Approximate values from a learned model for real and hypothetical materials (not first-principles results).

When monoclinic Rb2TaSeF5 in C2 is calculated with ML-r²SCAN, the bandgap (r2SCAN, SOC not included) is 3.98 eV.